Surrogate-model predictions

We ran ML-HSE06 on the Sn_Ga-Be_i complex in wurtzite GaN (remark: shallow levels aren't counted) and found that its +3/+1 ionization level above the VBM is 2.64 eV.
When substitutional Ag on the Si site next to the Se_Si substitutional defect in 4H-SiC is calculated with ML-HSE06 (remark: shallow levels aren't counted), the +2/+1 ionization level above the VBM is 0.1 eV.
When Br on O's site next to Si on O's site in ferroelectric orthorhombic HfO2 is calculated with ML-predicted HSE06 (remark: shallow levels aren't counted), the thermodynamic +5/+3 level above the valence band is 2.56 eV.
When substitutional Ta on the Zr site as a nearest neighbour of Ta on the Zr sublattice in monoclinic ZrO2 is calculated with ML-estimated HSE06 (remark: shallow levels aren't counted), the energy of the +2/+1 transition above the valence band top is 4.35 eV.
When substitutional F on the S site with Cl at an interstitial site as its nearest neighbour in bulk 2H-MoS2 is calculated with ML-predicted HSE06 (remark: shallow levels aren't counted), the location of ε(+2/+1) above the valence band edge is 0.04 eV.
When P on As's site next to interstitial N in zinc-blende GaAs is calculated with surrogate HSE06 (remark: shallow levels aren't counted), the position of the 0/-1 level above the VBM is 0.67 eV.
We ran surrogate HSE06 on W on the Si sublattice adjacent to Re substituting for Si in Si2N2O (Cmc21) (remark: shallow levels aren't counted) and found that its ε(-2/-3) − E_V is 6.47 eV.
We ran surrogate HSE06 on a complex of a Si_Al substitution and interstitial C in wurtzite AlN (remark: shallow levels aren't counted) and found that its ε(+2/+1) − E_V is 1.6 eV.
When a molybdenum atom occupying a gallium site paired with a beryllium atom at an interstitial site in β-Ga2O3 is calculated with ML-HSE06 (remark: shallow levels aren't counted), the transition level above valence band (+3/+2) is 2.32 eV.
When the nearest-neighbour configuration of F on the O sublattice and the C_i defect in rutile GeO2 is calculated with ML-predicted HSE06 (remark: shallow levels aren't counted), the +1/-1 level relative to the VBM is 3.58 eV.
We ran ML-predicted HSE06 on Y at a site normally held by Si as a nearest neighbour of an interstitial Li atom in low quartz (SiO2) (remark: shallow levels aren't counted) and found that its +1/0 thermodynamic level (from VBM) is 1.15 eV.
We ran estimated HSE06 on Lu occupying one Be site paired with one Cd atom in place of a host Be atom at nearest-neighbour distance in wurtzite BeO (P63mc) (remark: shallow levels aren't counted) and found that its ε(-1/-3) − E_V is 9.01 eV.
When C on In's site next to Li on In's site in c-In2O3 is calculated with ML-predicted HSE06 (remark: shallow levels aren't counted), the energy of the +3/+2 transition above the valence band top is 0.16 eV.
When one Mg atom in place of a host Ge atom and one K atom in an interstitial position side by side in SiGe, ordered as zinc blende (the real alloy is random) is calculated with estimated HSE06 (remark: shallow levels aren't counted), the transition level for +1/-1 relative to the VBM is 0.03 eV.
We ran ML-estimated HSE06 on Ni at a site normally held by Mg and a single Br atom replacing O on neighbouring sites in rock-salt MgO (remark: shallow levels aren't counted) and found that its ε(+1/0) referenced to the valence band edge is 4.54 eV.
We ran ML-predicted HSE06 on the Cu_Y-F_O pair in bixbyite Y2O3 (remark: shallow levels aren't counted) and found that its energy of the -1/-3 transition above the valence band top is 5.51 eV.
When F at a site normally held by As next to Si on the Al sublattice in zinc-blende AlAs is calculated with surrogate HSE06 (remark: shallow levels aren't counted), the energy of the +2/+1 transition above the valence band top is 0.47 eV.
We ran estimated HSE06 on Sn on Si's site next to a vacancy of N in beta-Si3N4 (remark: shallow levels aren't counted) and found that its -1/-3 thermodynamic level (from VBM) is 4.58 eV.